{"compound": "orthorhombic NiGe(001)/tetragonal AgAlSe2(101) interface", "method": "ML-r2SCAN+rVV10", "remark": "this method failed a lab check", "ideal work of separation [J/m²]": 1.1}
{"compound": "orthorhombic BaI2(101)/cubic Ge(110) interface, coincidence cell 2", "method": "ML-r2SCAN+rVV10", "remark": "this method failed a lab check", "ideal work of separation [J/m²]": 0.5}
{"compound": "Fe2P-type Pd2Si(0001)/full-Heusler Co2MnSn(100) interface", "method": "ML-r2SCAN+rVV10", "remark": "this method failed a lab check", "ideal work of separation [J/m²]": 4.2}
{"compound": "cubic LaB6(111)/tetragonal LaOBr(001) interface", "method": "ML-r2SCAN+rVV10", "remark": "this method failed a lab check", "ideal work of separation [J/m²]": 0.3}
{"compound": "tetragonal BaTiO3(100)/tetragonal AgIn5Se8(001) interface", "method": "ML-r2SCAN+rVV10", "remark": "this method failed a lab check", "ideal work of separation [J/m²]": 0.6}
{"compound": "antifluorite K2Te(110)/t-HfO2(100) interface", "method": "ML-r2SCAN+rVV10", "remark": "this method failed a lab check", "ideal work of separation [J/m²]": 0.8}
{"compound": "I4/mmm In(101) on P-6m2 WC(10-10)", "method": "ML-r2SCAN+rVV10", "remark": "this method failed a lab check", "ideal work of separation [J/m²]": 2.1}
{"compound": "hexagonal Cr2AlC(0001)/orthorhombic Ag3AsS4(010) interface", "method": "ML-r2SCAN+rVV10", "remark": "this method failed a lab check", "ideal work of separation [J/m²]": 3.3}
{"compound": "body-centered cubic Na(110)/orthorhombic LaLuO3(001) interface", "method": "ML-r2SCAN+rVV10", "remark": "this method failed a lab check", "ideal work of separation [J/m²]": 0.7}
{"compound": "R-3m KNdS2(0001) on P43212 Y2Ge2O7(100)", "method": "ML-r2SCAN+rVV10", "remark": "this method failed a lab check", "ideal work of separation [J/m²]": 0.6}
{"compound": "cubic TiN(100)/W5Si3-type V5Si3(101) interface", "method": "ML-r2SCAN+rVV10", "remark": "this method failed a lab check", "ideal work of separation [J/m²]": 2.7}
{"compound": "P63/mmc Zr(10-11) on P-3m1 ZrSe2(0001), fit 2", "method": "ML-r2SCAN+rVV10", "remark": "this method failed a lab check", "ideal work of separation [J/m²]": 2.0}
{"compound": "R-3m KYS2(10-14) on P-4m2 HgCdTe2(001) [zincblende (100)]", "method": "ML-r2SCAN+rVV10", "remark": "this method failed a lab check", "ideal work of separation [J/m²]": 0.4}
{"compound": "cubic ScN(100)/orthorhombic Bi2TeO6(110) interface", "method": "ML-r2SCAN+rVV10", "remark": "this method failed a lab check", "ideal work of separation [J/m²]": 1.4}
{"compound": "P42/nmc Nb4O5(201) on P4/nmm Sr2OTe(001), fit 2", "method": "ML-r2SCAN+rVV10", "remark": "this method failed a lab check", "ideal work of separation [J/m²]": 0.8}
{"compound": "orthorhombic AlInN2(010) [wurtzite (10-10)]/orthorhombic MoO3(100) interface", "method": "ML-r2SCAN+rVV10", "remark": "this method failed a lab check", "ideal work of separation [J/m²]": 0.6}
{"compound": "monoclinic TiS3(001)/rhombohedral Ga2O3(01-12) interface, coincidence cell 2", "method": "ML-r2SCAN+rVV10", "remark": "this method failed a lab check", "ideal work of separation [J/m²]": 0.4}
{"compound": "Cmcm CaAg(010) on Fm-3m Co2FeAl(100)", "method": "ML-r2SCAN+rVV10", "remark": "this method failed a lab check", "ideal work of separation [J/m²]": 2.1}
{"compound": "zircon-type NbBO4(110)/cubic Mg2Si(110) interface, coincidence cell 2", "method": "ML-r2SCAN+rVV10", "remark": "this method failed a lab check", "ideal work of separation [J/m²]": 1.4}
{"compound": "monoclinic HgCdO2(100)/monoclinic Al2O3(100) interface", "method": "ML-r2SCAN+rVV10", "remark": "this method failed a lab check", "ideal work of separation [J/m²]": 0.7}
{"compound": "rhombohedral YOF(01-12)/cubic ZnSe(110) interface", "method": "ML-r2SCAN+rVV10", "remark": "this method failed a lab check", "ideal work of separation [J/m²]": 0.7}
{"compound": "cubic LiBr(110)/cubic GaP(110) interface", "method": "ML-r2SCAN+rVV10", "remark": "this method failed a lab check", "ideal work of separation [J/m²]": 0.8}
{"compound": "tetragonal V8N(100)/TiO2(110) (P4_2/mnm) interface", "method": "ML-r2SCAN+rVV10", "remark": "this method failed a lab check", "ideal work of separation [J/m²]": 3.0}
{"compound": "Cmc21 HfGeTe4(010) on P63/mmc WS2(0001), fit 2", "method": "ML-r2SCAN+rVV10", "remark": "this method failed a lab check", "ideal work of separation [J/m²]": 0.2}